Properties predicted by machine learning for known or invented materials (not first-principles results).

TbDy₂Pd(010) surface in Pnma by ML-DFT (r2SCAN) → workfunction 2.97 eV
amorphous SiO₂/HfO₂ stack with an oxide layer whose cations are 75% barium and 25% vanadium by ML-DFT (r2SCAN) (remark: a learned potential made the glass; this method failed a lab check; the HfO2 is largely crystalline) → ΔV_th -1.138 V
PtS₂ monolayer supported on Cu(110) by ML-r2SCAN+rVV10 with HSE06 band edges (remark: this method failed a lab check) → n-type barrier height 0.99 eV
MnCuSi₂Mo₂ in P1 by ML-DFT (r2SCAN) → estimated electronic band gap 0.00 eV
LaInO3/YLuO3 on SrTiO3(001) by an ML model of a dielectric-dependent hybrid with spin–orbit coupling (remark: this method failed a lab check) → conduction band discontinuity ΔE_c (positive if higher in YLuO₃) 1.67 eV
AlGa3Fe3Cu2Ru4 in Pmmn by ML-DFT (r2SCAN) → shear modulus μ 86 GPa
glassy B-Ga (8 at.% Ga, balance B, 3.450 g/cc) by ML-r2SCAN+rVV10 (remark: a learned potential made the glass) → formation energy per atom (E_form) 0.34 eV per atom
glassy Ti-Al-La-O (cation ratio Ti:Al:La = 76:16:8) by ML-DFT (r2SCAN) (remark: a learned potential made the glass) → low-frequency dielectric constant 26.3
trigonal ZrTe₂(0001) on top of trigonal SiO₂(101̄0) by ML-r2SCAN+rVV10 with HSE06 band edges (remark: this method failed a lab check) → n-type barrier height 3.25 eV
Mg₃SeS₂(011̄2) surface in P3̄m1 by ML-r2SCAN+rVV10 → VBM depth below vacuum 5.34 eV
LiNaAg2Se2 in P-3m1 by ML-r2SCAN+rVV10 → m_h 0.55 mₑ
glassy titanium aluminum oxide (Ti₀.₇₂Al₀.₂₈O₁.₈₆) by ML-r2SCAN+rVV10 (remark: a learned potential made the glass) → density 3.75 g cm⁻³
AlAs0.5625Sb0.4375/In0.3125Al0.5625Ga0.125Sb on GaSb(001) by ML-HSE06 with spin–orbit coupling (remark: this method failed a lab check) → valence band discontinuity ΔE_v (positive if higher in AlAs₀.₅₆₂₅Sb₀.₄₃₇₅) -0.48 eV
B3H10Cl5Hg2Ge in P-1 by ML-r2SCAN+rVV10 → m_h 2.48 mₑ
MoSn₂(001) surface in Fddd by ML-DFT (r2SCAN) → workfunction 4.31 eV
α-GaGeTe(0001)/orthorhombic SrNbO₃(100) junction by ML-r2SCAN+rVV10 (remark: this method failed a lab check) → ideal work of separation 0.72 J/m²